Machine-learning estimates, not calculations

Compound & System & Method & Remark & Result \\
\hline
rock-salt MgO & Li substituting for Mg immediately neighbouring an extra Co atom between lattice sites & surrogate HSE06 & - & complex binding energy with E_F at the conduction band's bottom -0.04 eV \\
c-Si & single Ga atom replacing Si paired with an interstitial N atom at nearest-neighbour distance & surrogate HSE06 & - & complex binding energy, Ga_Si(-1) + N_i(+1) → Ga_Si–N_i(0) 0.93 eV \\
crystalline InGaZnO4, with Ga and Zn ordered in rows & interstitial Fe beside Zn substituting for Ga & estimated HSE06 & - & binding energy (positive if they attract) (Zn_Ga(-1) + Fe_i(+1) → Zn_Ga–Fe_i(0)) 0.7 eV \\
cuprite Cu2O & Br on O's site next to Ca on Cu's site & ML-HSE06 & shallow levels aren't counted & distance of the +2/0 level below the conduction band 1.4 eV \\
zinc-blende SiC & Ni atom at an interstitial site beside O replacing a C atom & surrogate HSE06 & - & binding energy for E_F pinned at mid-gap 0.44 eV \\
hexagonal GaN & Na on the Ga sublattice adjacent to Li substituting for Ga & ML-HSE06 & - & binding energy, neutral complex from neutral partners 1.82 eV \\
α-Ge & Ga_Ge-Fe_i pair & estimated HSE06 & shallow levels aren't counted & transition level above valence band (+1/0) 0.06 eV \\
α-quartz SiO2 & first-neighbour pair formed by Mg substituting for Si and a vacant Si site & surrogate HSE06 & shallow levels aren't counted & +1/0 level relative to the VBM 1.05 eV \\